Machine-learning estimates, not calculations

According to ML-predicted r2SCAN+rVV10, a film of SnF3(110) on PbS(110) has a work of separation of 0.48 J/m².
According to ML-predicted r2SCAN+rVV10, a film of PrHg(110) on La2BiO2(103) has a work of separation of 1.28 J/m².
According to ML-predicted r2SCAN+rVV10, the Ni(001)–CuAl2-structured Ta2Si(112) interface (remark: this method has passed no lab check, and failed one on pairs that react) has a work of separation of 4.79 J/m².
According to ML-predicted r2SCAN+rVV10, a film of CuAl(10-1) on Ru(0001) has a work of separation of 4.01 J/m².
According to ML-predicted r2SCAN+rVV10, P42/mnm IrO2(101) on P-31m PbSb2O6(11-20) (remark: this method failed a lab check: work of separation) has a work of separation of 1.58 J/m².
According to ML-predicted r2SCAN+rVV10, a film of CdZnTe2(112) [zincblende (110)] on Ag2MoO4(110) has a work of separation of 0.72 J/m².
According to ML-predicted r2SCAN+rVV10, R-3m Bi3Se4(0001) on Pnma NiGe(101) has a work of separation of 1.43 J/m².
At the ML-predicted r2SCAN+rVV10 level, P4/mmm TiAl(110) on P-3m1 SrZn2P2(10-11) (remark: this method failed a lab check: work of separation) shows a work of separation of 1.39 J/m².
According to ML-predicted r2SCAN+rVV10, a film of LiBr(110) on Cu3VSe4(110) has a work of separation of 0.6 J/m².
According to ML-predicted r2SCAN+rVV10, a film of BaMoO3(110) on hexagonal MoS2(0001) (remark: this method failed a lab check: work of separation) has a work of separation of 0.5 J/m².
At the ML-predicted r2SCAN+rVV10 level, a film of YMg(110) on Mg2Sn(110) (remark: this method failed a lab check: work of separation) shows a work of separation of 1.65 J/m².
According to ML-predicted r2SCAN+rVV10, a film of VB(111) on AlInN2(010) [wurtzite (10-10)] (remark: this method failed a lab check: work of separation) has a work of separation of 2.61 J/m².